Note: every value here is a machine-learned estimate of the named method's result; none was calculated or measured. Some random noise has been added.

The relaxed work of separation that ML-predicted DFT (r2SCAN) assigns to the NiAl(110)/VSi-ended A15-structured V3Si(001) boundary decorated with P at 9.2 atoms per nm² (remark: not checked against measurements) is 1.5 J/m2.
The relaxed work of separation (cost per unit area of detaching the film, with the impurity on the more favourable face) for the Ir(111)/Sr-ended orthorhombic perovskite-structured SrHfO3(010) boundary decorated with 8.0 atoms/nm² of S (remark: this method failed a lab check: a work of adhesion's change between two substrates), according to ML-predicted r2SCAN+rVV10, is about 0.8 J/m2.
In the ML-predicted DFT (r2SCAN) description of Cu3Au(111) on ZrO2(101) (tetragonal zirconia type) with 4.4 O atoms per square nanometre between them (remark: not checked against measurements), the relaxed adhesion energy (work per area to split the interface, minimized over which surface keeps the impurity) is about 0.7 J/m2.
Here the film-substrate work of separation (including relaxation, with the impurity remaining on the surface where it is more stable) for the Ga(010)/SiC(11-20) (4H type) interface after the addition of Mn at a coverage of 1/4 ML (remark: not checked against measurements) is given by ML-predicted DFT (r2SCAN) as about 1.8 J/m2.
The short answer is that the ML-predicted DFT (r2SCAN) work of adhesion (energy per area to part the interface into relaxed surfaces, leaving the impurity where the energy is lower) for ZrO2(-111) (baddeleyite type) coated with Re(0001), with 4.5 atoms/nm² of C at the boundary (remark: not checked against measurements) is about 1.0 J/m2.
For Al3Sc(111) on FeB-structured TiSi(001) with 11.3 C atoms per square nanometre where the two meet (remark: this method has passed no lab check, and failed one on pairs that react), the ML-predicted r2SCAN+rVV10 relaxed interfacial work of separation is about 2.2 J/m2.
Method: ML-predicted DFT (r2SCAN); property: work of adhesion (energy per area to part the interface into relaxed surfaces, leaving the impurity where the energy is lower); structure: Mo(110) deposited over C at 4.8 atoms per nm² on Mo-ended cubic perovskite-structured SrMoO3(001) (remark: not checked against measurements); value: 1.9 J/m2.
Here the relaxed film-substrate work of separation for Re(0001) bonded to rock salt-structured MgO(110) with F at an areal density of 5.7 nm^-2 in between (remark: not checked against measurements) is given by ML-predicted DFT (r2SCAN) as about 2.01 J/m2.
The table lists the ML-predicted r2SCAN+rVV10 relaxed film-substrate work of separation for the Nb(110)/anti-CdI2-structured Ta2C(01-11) interface after the addition of Cr at an areal density of 6.9 nm^-2 (remark: this method has passed no lab check, and failed one on pairs that react) as 4.34 J/m2.
Turning to rock salt-structured LiF(001) covered first with 7.9 atoms/nm² of Cl and then with Mo(110) (remark: not checked against measurements), the ML-predicted DFT (r2SCAN) relaxed interfacial work of separation amounts to 0.2 J/m2.
For the Cr(110)/rock salt-structured NaCl(001) interface after the addition of Cl at a coverage of 0.62 ML (remark: this method failed a lab check: a work of adhesion's change between two substrates), the work of separation (relaxed, with the impurity staying on whichever surface gives the lower energy) expected from ML-predicted r2SCAN+rVV10 is 0.5 J/m2.
The value we adopt for the ML-predicted r2SCAN+rVV10 relaxed separation work (lower of the values for leaving the impurity on the film or on the substrate) of Pd(111) deposited over F impurities at 7.7e14 cm⁻² on delafossite-structured PtCoO2(01-12) (remark: this method has passed no lab check, and failed one on pairs that react) is about 2.0 J/m2.
The ML-predicted DFT (r2SCAN) value of the relaxed work of separation for the TiN(001)/anti-CdI2-structured Ta2C(01-12) interface after the addition of an amount of Si equivalent to 1/4 ML (remark: not checked against measurements) is 0.8 J/m2.
ML-predicted DFT (r2SCAN) | a film of W(110) on X1 oxyorthosilicate-structured La2SiO5(-101) with a sheet density of 1.2e15 B atoms per cm² at the interface (remark: not checked against measurements) | work of separation (relaxed, with the impurity staying on whichever surface gives the lower energy) | 1.35 J/m2
Next is the W(110)-on-wurtzite-structured ZnO(10-10) interface carrying 6.0e14 atoms/cm² of Cl (remark: this method failed a lab check: a work of adhesion's change between two substrates), where ML-predicted r2SCAN+rVV10 puts the relaxed work of separation at 0.55 J/m2.
The work of separation (relaxed separated slabs minus the joined interface, per unit area, with the impurity on its preferred side) obtained with ML-predicted DFT (r2SCAN) for the Pb(111)-on-Si-ended caesium chloride-structured RuSi(111) interface carrying Cl impurities at 6.8e14 cm⁻² (remark: not checked against measurements) is 0.3 J/m2.
ML-predicted r2SCAN+rVV10 predicts the work of separation after relaxation for the Ru(0001)/HfO2(-111) (baddeleyite type) junction incorporating O impurities at 9.2e14 cm⁻² (remark: this method failed a lab check: a work of adhesion's change between two substrates) to be about 1.1 J/m2.
